Within ML-r²SCAN shifted to the HSE06 gap, CrTi3(PO4)6 (R3, rhombohedral) is found to have a predicted energy difference ΔE (absorption onset minus band gap) of 0.004 eV. LaSmSiO5 (C2/m, monoclinic) was studied in ML-r²SCAN+U shifted to the HSE06 gap (remark: 4f levels left out), where its predicted energy difference ΔE (absorption onset minus band gap) equals 0.294 eV. Within ML-r²SCAN+rVV10 shifted to the HSE06 gap, C18H10Cl8CuF4N2S2 (P-1) is found to have a predicted energy difference ΔE (absorption onset minus band gap) of 0.526 eV. KScO2 (P63/mmc, hexagonal) was studied in ML-r²SCAN shifted to the HSE06 gap, where its predicted energy difference ΔE (absorption onset minus band gap) equals 0.493 eV. Within ML-r²SCAN+U shifted to the HSE06 gap, Ca16V8O31 (P1, triclinic) is found to have a predicted energy difference ΔE (absorption onset minus band gap) of 0.099 eV. Within ML-r²SCAN+rVV10 shifted to the HSE06 gap, Ca3BeZr6Cl18 (R-3c) is found to have a predicted energy difference ΔE (absorption onset minus band gap) of 0.039 eV. Within ML-r²SCAN+rVV10 shifted to the HSE06 gap, Cs2AuBr7 (I-43m) is found to have a predicted energy difference ΔE (absorption onset minus band gap) of 0.155 eV. Ag3SCl (P2221, orthorhombic) was studied in ML-r²SCAN shifted to the HSE06 gap, where its predicted energy difference ΔE (absorption onset minus band gap) equals 0.356 eV. KCoO2 (Cmce, orthorhombic) was studied in ML-r²SCAN+U shifted to the HSE06 gap, where its predicted energy difference ΔE (absorption onset minus band gap) equals 0.077 eV. Within ML-r²SCAN shifted to the HSE06 gap with spin–orbit coupling, CaMgTiSiPbO7 (R32, rhombohedral) is found to have a predicted energy difference ΔE (absorption onset minus band gap) of 0.205 eV. NbHCl6 (P-1, triclinic) was studied in ML-r²SCAN+rVV10 shifted to the HSE06 gap, where its predicted energy difference ΔE (absorption onset minus band gap) equals 0.126 eV. Within ML-r²SCAN+rVV10 shifted to the HSE06 gap, C12H8AgCl3O3S (P-1) is found to have a predicted energy difference ΔE (absorption onset minus band gap) of 0.100 eV. Within ML-r²SCAN+rVV10 shifted to the HSE06 gap, C16H24Cl4P2Pd (C2, monoclinic) is found to have a predicted energy difference ΔE (absorption onset minus band gap) of 0.130 eV. Within ML-r²SCAN+rVV10 shifted to the HSE06 gap, TcFBiCl6 (P1, triclinic) is found to have a predicted energy difference ΔE (absorption onset minus band gap) of 0.087 eV. Within ML-r²SCAN+rVV10 shifted to the HSE06 gap, SrCa5As4 (C2/m) is found to have a predicted energy difference ΔE (absorption onset minus band gap) of 0.573 eV. Ag2GeTeO6 (R3, rhombohedral) was studied in ML-r²SCAN shifted to the HSE06 gap, where its predicted energy difference ΔE (absorption onset minus band gap) equals 0.635 eV. KH2PO4 (P21) was studied in ML-r²SCAN shifted to the HSE06 gap, where its predicted energy difference ΔE (absorption onset minus band gap) equals 0.947 eV. Within ML-r²SCAN shifted to the HSE06 gap, Cs2ScInO4 (I4122) is found to have a predicted energy difference ΔE (absorption onset minus band gap) of 0.336 eV. ZnFe(SHfN)4 (I-4) was studied in ML-r²SCAN shifted to the HSE06 gap, where its predicted energy difference ΔE (absorption onset minus band gap) equals 0.349 eV. Within ML-r²SCAN+rVV10 shifted to the HSE06 gap, Ba6P3As (R-3) is found to have a predicted energy difference ΔE (absorption onset minus band gap) of 0.352 eV. GeP3H3S2O15 (P2/m) was studied in ML-r²SCAN shifted to the HSE06 gap, where its predicted energy difference ΔE (absorption onset minus band gap) equals 0.471 eV. Within ML-r²SCAN shifted to the HSE06 gap, SrCoOS (P63mc, hexagonal) is found to have a predicted energy difference ΔE (absorption onset minus band gap) of 0.117 eV. Cs6Te2O (Immm) was studied in ML-r²SCAN+rVV10 shifted to the HSE06 gap, where its predicted energy difference ΔE (absorption onset minus band gap) equals 0.291 eV. LaNdGe4Ru2O12 (C2/c, monoclinic) was studied in ML-r²SCAN shifted to the HSE06 gap (remark: 4f levels left out), where its predicted energy difference ΔE (absorption onset minus band gap) equals 0.109 eV.